Calculated results with some random noise added

{"formula": "ZnO", "sg": "P63mc", "case": "Hf(i) carrying total charge +4, wurtzite", "xc": "approximate HSE06", "energy barrier for diffusion (excluding formation) (within the (0 0 1) plane) [eV]": 1.59}
{"formula": "SiC", "sg": "F-43m", "case": "Ti on interstitial sites, q = +4, 3C", "xc": "approximate r2SCAN", "migration barrier (in all three dimensions) [eV]": 3.7}
{"formula": "BN", "sg": "F-43m", "case": "S in interstitial configuration, q = 0, zinc-blende", "xc": "approximate HSE06", "kinetic barrier to long-range diffusion (in all three dimensions) [eV]": 5.12}
{"formula": "WS2", "sg": "P63/mmc", "case": "vacancy-mediated N diffusion, bulk 2H, on S's site, paired with a vacancy of S, charge +1", "xc": "approximate HSE06", "migration barrier (within the (0 0 1) plane) [eV]": 3.6}
{"formula": "Si", "case": "diffusing Sn interstitials in charge state +2, diamond-cubic", "xc": "approximate r2SCAN", "activation energy for migration (in all three dimensions) [eV]": 1.28}
{"formula": "Si3N4", "sg": "P63/m, hexagonal", "case": "vanadium hopping between interstitial positions, β-phase, q=+2, unpaired electrons: 3", "xc": "approximate r²SCAN", "energy barrier for migration along [0 0 1] [eV]": 0.67}
{"formula": "ZnS", "sg": "F-43m", "case": "In interstitial with charge +1, zinc-blende", "xc": "approximate HSE06", "diffusion barrier (in all three dimensions) [eV]": 0.26}
{"formula": "Sc2O3", "case": "Ni(i) [+2], bixbyite, unpaired electrons: 2", "xc": "approximate HSE06", "long-range migration barrier (in all three dimensions) [eV]": 2.21}
{"formula": "Ga2O3", "case": "+4 state of the interstitial Mo atom, β-phase, unpaired electrons: 2", "xc": "approximate r2SCAN", "remark": "r2SCAN's barrier changed by +0.31 eV from the smaller supercell to the larger, so it may not be converged in the cell's size; In r2SCAN a form with the displaced host atom further from the guest, or the host further rearranged, lies up to 0.3 eV below the lowest compact form", "migration barrier (along [0 0 1]) [eV]": 1.64}
{"formula": "Si2N2O", "sg": "Cmc21", "case": "C migration by the interstitial mechanism, orthorhombic, charge 0", "xc": "approximate r2SCAN", "remark": "At the highest saddle the closed shell isn't the lowest electronic state", "activation energy for migration (in all three dimensions) [eV]": 3.83}
{"formula": "ZnSe", "sg": "F-43m", "case": "Sn(i) in charge state 0, zinc-blende", "xc": "approximate r2SCAN", "long-range migration barrier (in all three dimensions) [eV]": 0.31}
{"formula": "ZrSiO4", "sg": "I41/amd", "case": "migration of interstitial molybdenum, zircon-type, charge +6", "xc": "approximate r2SCAN", "migration enthalpy (along [0 0 1]) [eV]": 0.64}
{"formula": "GeO2", "case": "B_i in the +1 charge state, α-quartz", "xc": "approximate HSE06", "migration enthalpy (in all three dimensions) [eV]": 2.94}
{"formula": "BAs", "sg": "F-43m", "case": "interstitial Cu diffusion, zinc-blende, charge +1", "xc": "approximate r2SCAN", "migration energy (in all three dimensions) [eV]": 1.12}
{"formula": "monoclinic ZrO2", "case": "+3 state of mobile interstitial Mn, unpaired electrons: 4", "xc": "approximate HSE06", "kinetic barrier to long-range diffusion (along [1 0 1]) [eV]": 2.71}
{"formula": "ZnTe", "case": "Na interstitial, q = +1, zinc-blende", "xc": "approximate r2SCAN", "hopping barrier for long-range diffusion (in all three dimensions) [eV]": 1}